- 4H-SiC channel with an a-Ta0.6Zr0.4O2.3 dielectric: ML-r²SCAN with hybrid band edges (remark: a learned potential made the glass; this method failed a lab check) electron barrier 0.33 eV
- GaN channel with an a-Ge0.8Be0.2O1.8 dielectric: ML-r²SCAN with hybrid band edges (remark: a learned potential made the glass; this method failed a lab check) electron barrier 1.20 eV
- SiGe3 channel with an a-CaO dielectric: ML-r²SCAN with hybrid band edges (remark: a learned potential made the glass; this method failed a lab check) electron barrier 1.70 eV
- Si channel with an a-Hf0.8Pr0.2O1.9 dielectric: ML-r²SCAN with hybrid band edges (remark: a learned potential made the glass; this method failed a lab check; 4f levels left out) electron barrier 1.62 eV
- amorphous Si0.6Hf0.4O2 on InAs: ML-r²SCAN with hybrid band edges (remark: a learned potential made the glass; this method failed a lab check) electron barrier 4.45 eV
- Si channel with an a-P0.7Al0.3O2.2 dielectric: ML-r²SCAN with hybrid band edges (remark: a learned potential made the glass; this method failed a lab check) electron barrier 3.53 eV
- GaN channel with an a-Zr0.8La0.2O1.9 dielectric: ML-r²SCAN with hybrid band edges (remark: a learned potential made the glass; this method failed a lab check) electron barrier 1.47 eV
- WSe2 monolayer channel with an a-Ga0.6Ti0.4O1.7 dielectric: ML-r²SCAN with hybrid band edges (remark: a learned potential made the glass; this method failed a lab check) electron barrier 0.23 eV
- amorphous CaO on Si: ML-r²SCAN with hybrid band edges (remark: a learned potential made the glass; this method failed a lab check) electron barrier 1.05 eV
- SiGe3 channel with an a-Y0.6Nb0.4O1.9 dielectric: ML-r²SCAN with hybrid band edges (remark: a learned potential made the glass; this method failed a lab check) electron barrier 1.53 eV
- amorphous NdNbO4 on 4H-SiC: ML-r²SCAN with hybrid band edges (remark: a learned potential made the glass; this method failed a lab check; 4f levels left out) electron barrier -0.16 eV
- Si channel with an a-Pr0.9Ti0.1O0.94N0.4 dielectric: ML-r²SCAN with hybrid band edges (remark: a learned potential made the glass; this method failed a lab check; 4f levels left out) electron barrier 0.93 eV
- GaN channel with an a-Al0.7Ga0.3O1.29N0.14 dielectric: ML-r²SCAN with hybrid band edges (remark: a learned potential made the glass; this method failed a lab check) electron barrier 1.60 eV
- amorphous Hf0.8Zr0.2O2 on GaSb: ML-r²SCAN with hybrid band edges (remark: a learned potential made the glass; this method failed a lab check) electron barrier 2.18 eV
- 4H-SiC channel with an a-Nb0.7Al0.3O2.2 dielectric: ML-r²SCAN with hybrid band edges (remark: a learned potential made the glass; this method failed a lab check) electron barrier -0.09 eV
- Si channel with an a-Al0.6Zr0.4O1.46N0.16 dielectric: ML-r²SCAN with hybrid band edges (remark: a learned potential made the glass; this method failed a lab check) electron barrier 1.23 eV